Surrogate-model predictions for real and hypothetical materials:

MnTl2Br2ClF (C2)
functional: ML-r²SCAN+U
B$_0$: 20.2 GPa